Estimates for ideal, clean interfaces

compound & method & remark & work of separation [J/m²] \\
\hline
Cmcm Hf3AlN(021) on I4/mmm TiGa3(112) & ML-estimated r2SCAN+rVV10 & - & 3.2 \\
orthorhombic LaOS(110)/trigonal InSiTe3(0001) & ML-estimated r2SCAN+rVV10 & - & 0.5 \\
monoclinic ZrSe3(101)/sulvanite-type Cu3VSe4(100) & ML-estimated r2SCAN+rVV10 & - & 0.6 \\
orthorhombic TiGe2(111)/orthorhombic Pd3Te2(010) & ML-estimated r2SCAN+rVV10 & - & 1.9 \\
Im-3m W(100) on Pm-3m SrHg(100) & ML-estimated r2SCAN+rVV10 & - & 2.4 \\
Pm-3m LaMg(111) on R-3c Al6Ge5(10-11) & ML-estimated r2SCAN+rVV10 & this method failed a lab check: work of separation & 2.9 \\
tetragonal Mo3B2(201)/tetragonal CuAu(101) & ML-estimated r2SCAN+rVV10 & - & 3.5 \\
Ba(110) deposited on Si-ended W5Si3(110) & ML-estimated r2SCAN+rVV10 & this method has passed no lab check, and failed one on pairs that react & 1.9 \\
hexagonal Tc(10-10)/cubic NiAl(110) & ML-estimated r2SCAN+rVV10 & - & 3.9 \\
cubic TiW(111) [bcc (111)]/fcc Pb(111) & ML-estimated r2SCAN+rVV10 & - & 2.4 \\
antifluorite Rh2P(111)/cubic InSb(100) & ML-estimated r2SCAN+rVV10 & this method failed a lab check: work of separation & 1.6 \\
tetragonal Ta5Ge3(101)/cubic VH2(111) & ML-estimated r2SCAN+rVV10 & - & 3 \\
Pnma HfSi(110) on Pm-3m Ti3AlC(100) & ML-estimated r2SCAN+rVV10 & - & 3.1 \\
L12 ThRh3(100)/Pu2C3-type Y2C3(100) & ML-estimated r2SCAN+rVV10 & - & 3.9 \\
rhombohedral B13C2(0001)/γ′-Cu3Al(001) & ML-estimated r2SCAN+rVV10 & - & 3.2 \\
rutile IrO2(100)/trigonal Ti6O(0001) & ML-estimated r2SCAN+rVV10 & - & 7.1 \\